## Ge(110) deposited on NbC(100)
ML-r2SCAN+rVV10 results
remark: this method failed a lab check
work of separation: 1.38 J/m²

## Al(111) deposited on CaCd2Sb2(0001)
ML-r2SCAN+rVV10 results
remark: this method failed a lab check
work of separation: 0.85 J/m²

## tetragonal MoO2(100) deposited on CuGaSe2(103)
ML-r2SCAN+rVV10 results
remark: this method failed a lab check
work of separation: 0.69 J/m²

## Fm-3m Ir(110) on P3121 Te(10-10)
ML-r2SCAN+rVV10 results
remark: this method failed a lab check
work of separation: 3.23 J/m²

## Amm2 La4O4Se3(100) on F-43m BeS(100), fit 2
ML-r2SCAN+rVV10 results
remark: this method failed a lab check
work of separation: 1.25 J/m²

## F-43m SiGe(110) on R-3c Fe2O3(01-12)
ML-r2SCAN+rVV10 results
remark: this method failed a lab check
work of separation: 1.78 J/m²

## Cu2O(110) deposited on In4Sn3O12(001), coincidence cell 2
ML-r2SCAN+rVV10 results
remark: this method failed a lab check
work of separation: 1.61 J/m²

## IrO2(100) deposited on SrO(100), coincidence cell 2
ML-r2SCAN+rVV10 results
remark: this method failed a lab check
work of separation: 0.88 J/m²

## Fm-3m Pd(110) on Amm2 BaTiO3(010)
ML-r2SCAN+rVV10 results
remark: this method failed a lab check
work of separation: 1.41 J/m²

## Ru4Si3(001) deposited on Ca3WO6(010)
ML-r2SCAN+rVV10 results
remark: this method failed a lab check
work of separation: 1.68 J/m²

## Fm-3m Al(111) on Pm-3m SrZrO3(100)
ML-r2SCAN+rVV10 results
remark: this method failed a lab check
work of separation: 1.18 J/m²

## Ra(100) deposited on Mg(10-11), coincidence cell 4
ML-r2SCAN+rVV10 results
remark: this method failed a lab check
work of separation: 0.86 J/m²

## I-4 Ni3P(101) on Fm-3m CaF2(111)
ML-r2SCAN+rVV10 results
remark: this method failed a lab check
work of separation: 0.58 J/m²

## AlInAs2(112) [zincblende (110)] deposited on SrTiO3(110)
ML-r2SCAN+rVV10 results
remark: this method failed a lab check
work of separation: 1.36 J/m²

## RuAs2(101) deposited on Nd2O2Se(01-11), coincidence cell 3
ML-r2SCAN+rVV10 results
remark: this method failed a lab check
work of separation: 1.01 J/m²

## NiSi2(111) deposited on SiGe(110)
ML-r2SCAN+rVV10 results
remark: this method failed a lab check
work of separation: 2.00 J/m²

## P-1 HfZrO4(101) [baddeleyite (-101)] on I-42d MgGeAs2(001)
ML-r2SCAN+rVV10 results
remark: this method failed a lab check
work of separation: 1.24 J/m²

## R-3m MoB2(10-14) on F-43m ZnS(110)
ML-r2SCAN+rVV10 results
remark: this method failed a lab check
work of separation: 1.16 J/m²

## BaSrTi2O6(110) [perovskite (100)] deposited on CdZnTe2(100) [zincblende (110)]
ML-r2SCAN+rVV10 results
remark: this method failed a lab check
work of separation: 0.43 J/m²

## Pm-3m YbPd(111) on P63/mmc RhTe(10-11), fit 4
ML-r2SCAN+rVV10 results
remark: this method failed a lab check
work of separation: 2.38 J/m²

## Fddd Sc2Se3(001) on Pm-3m BaZrO3(110)
ML-r2SCAN+rVV10 results
remark: this method failed a lab check
work of separation: 1.47 J/m²

## Fm-3m Pb(111) on P4/mmm Ca3BN3(110)
ML-r2SCAN+rVV10 results
remark: this method failed a lab check
work of separation: 0.79 J/m²

## P-1 Te3SeO8(001) on Pnma LaBO3(011)
ML-r2SCAN+rVV10 results
remark: this method failed a lab check
work of separation: 0.56 J/m²

## TeO2(100) deposited on TlInS2(0001)
ML-r2SCAN+rVV10 results
remark: this method failed a lab check
work of separation: 0.33 J/m²